Surrogate-model predictions

Bi on the C site paired with a C vacancy in the +1 charge state in 4H-SiC was studied in ML-r2SCAN, where its activation energy for migration equals 6.22 eV.
Si occupying one Zn site with La substituting for Zn as its nearest neighbour in zinc-blende ZnS was studied in ML-HSE06 (remark: shallow levels aren't counted), where its position of the +3/+1 level above the VBM equals 1.95 eV.
The nearest-neighbour configuration of one F atom in an interstitial position and Y on the Si sublattice in α-quartz SiO2 (space group P3221) was studied in ML-estimated HSE06, where its charge-conserving binding energy for Y_Si(+1) + F_i(+1) → Y_Si–F_i(+2) equals 1.09 eV.
The 1NN complex of the Sb-on-Ti substitution with Ag substituting for Ti in rutile TiO2 was studied in ML-HSE06, where its pair binding energy (Ag_Ti(+1) + Sb_Ti(+1) → Ag_Ti–Sb_Ti(+2)) equals 0.02 eV.
Within estimated r2SCAN, Zr_int in charge state +4 in zinc-blende ZnTe is found to have an energy barrier for diffusion (excluding formation) of 1.61 eV.
Zr in interstitial configuration, q = +4 in Si3N4 (space group P63/m) (β-phase) was studied in estimated r2SCAN, where its energy barrier for diffusion (excluding formation) equals 0.76 eV.
Within ML-r2SCAN, the interstitial Ag atom in charge state -1 in HfSiO4 (zircon-type) is found to have a hopping barrier for long-range diffusion of 0.22 eV.
Within surrogate r2SCAN, the Co interstitial in charge state +2 in HfO2 (space group Pca21) (polar orthorhombic) is found to have a migration barrier of 2.63 eV.
A complex of substitutional Sn on the Ca site and substitutional O on the F site at nearest-neighbour separation in cubic CaF2 was studied in ML-HSE06, where its charge-conserving binding energy for O_F(-1) + Sn_Ca(0) → O_F–Sn_Ca(-1) equals 0.68 eV.
The nearest-neighbour configuration of P substituting for Al and a single C interstitial in θ-Al2O3 was studied in surrogate HSE06, where its binding energy for all-neutral constituents equals 2.96 eV.
Within surrogate HSE06, the C_O-V_Sc complex in cubic Sc2O3 is found to have a stabilization energy of the pair in C_O(+4) + v_Sc(-3) → C_O–v_Sc(+1) of 5.34 eV.
The nearest-neighbour pair of the Se-on-Ge substitution and B substituting for Ge in germanium was studied in ML-predicted HSE06, where its energy released by the reaction B_Ge(-1) + Se_Ge(+2) → B_Ge–Se_Ge(+1) equals 0.41 eV.